A fitted model's guesses for possibly hypothetical materials (not first-principles results).

ML-DFT-HSE06 run on ThZr2Te6 (space group Pnma) finished: predicted E_gap = 0.5 eV
ML-DFT-HSE06 run on SrRa2Ta2O8 (space group R-3) finished: predicted E_gap = 6.0 eV
ML-DD-r2SCANH with spin-orbit coupling run on Cd3K5CsTe5Se (space group P21, No. 4) finished: predicted E_gap = 2.8 eV
ML-DD-RSH-CAM with spin-orbit coupling run on InRb2Ge4As7 (space group Cm, No. 8) finished: predicted E_gap = 0.9 eV